Properties predicted by machine learning for possibly hypothetical materials (not simulated directly):

Calculations on MgLi2Se2 [P3m1, no. 156] with ML-r2SCAN and r2SCAN+rVV10 yield an electronic part of the polarisability (αel) of 12.6 Å³ per formula unit. With ML-r2SCAN, we obtain for C10H6B2N4F4 [C2/m, no. 12] an electronic part of the polarisability (αel) of 12.6 Å³ per formula unit. Calculations on GaScZnS4 [I-4, no. 82] with ML-r2SCAN and r2SCAN+rVV10 yield an electronic part of the polarisability (αel) of 22.2 Å³ per formula unit. With ML-r2SCAN+U and HSE06, we obtain for Ag2Ni3P4O14 [P-1, no. 2] an electronic part of the polarisability (αel) of 25.7 Å³ per formula unit. Calculations on CaPoCl4 [I4/mcm, no. 140] with ML-HSE06 yield an electronic part of the polarisability (αel) of 18.6 Å³ per formula unit. Calculations on LaS2 [C2/m] with ML-r2SCAN yield an electronic part of the polarisability (αel) of 12.4 Å³ per formula unit. Calculations on Be5HgI12 [I222, no. 23] with ML-HSE06 yield an electronic part of the polarisability (αel) of 75 Å³ per formula unit. Calculations on Sn2AlLa3F16 [P1, no. 1] with ML-r2SCAN+U and HSE06 yield an electronic part of the polarisability (αel) of 25.5 Å³ per formula unit. With ML-r2SCAN+U and HSE06, we obtain for C5H3AgO3 [P21/c, no. 14] an electronic part of the polarisability (αel) of 12.2 Å³ per formula unit. Calculations on AlGaBaSe4 [P4/nbm, no. 125] with ML-r2SCAN and r2SCAN+rVV10 yield an electronic part of the polarisability (αel) of 27.7 Å³ per formula unit. Calculations on W2CdBaO8 [I-4m2, no. 119] with ML-HSE06 yield an electronic part of the polarisability (αel) of 19.7 Å³ per formula unit. Calculations on MnCrSbO6 [P42nm] with ML-r2SCAN+U and HSE06 yield an electronic part of the polarisability (αel) of 13.3 Å³ per formula unit.